Surrogate-model predictions

ML-predicted r2SCAN+rVV10 run on corundum-type Mg4Nb2O9(0001)/hexagonal AlN(10-10) junction finished: ideal work of separation = 1.97 J/m^2
ML-predicted r2SCAN+rVV10 run on R-3m PdCoO2(0001) on C2/m Ni3Sn4(001) finished: ideal work of separation = 3.93 J/m^2
ML-predicted r2SCAN+rVV10 run on inverse perovskite Ti3AlN(110)/β-ZrMo2O8(001) junction (remark: this method failed a lab check: work of separation) finished: ideal work of separation = 4.24 J/m^2
ML-predicted r2SCAN+rVV10 run on hexagonal LiPd(0001)/body-centered cubic W(110) junction finished: ideal work of separation = 3.99 J/m^2
ML-predicted r2SCAN+rVV10 run on rhombohedral Sb(01-15)/tetragonal Mo2N(001) junction finished: ideal work of separation = 1.89 J/m^2
ML-predicted r2SCAN+rVV10 run on cubic SrMg(100)/hexagonal Co(0001) junction finished: ideal work of separation = 2.47 J/m^2
ML-predicted r2SCAN+rVV10 run on cubic ZnAl2O4(100)/tetragonal LaOCl(001) junction finished: ideal work of separation = 1.42 J/m^2
ML-predicted r2SCAN+rVV10 run on hexagonal NbN(10-10)/cubic KMnF3(100) junction (remark: this method failed a lab check: work of separation) finished: ideal work of separation = 1.46 J/m^2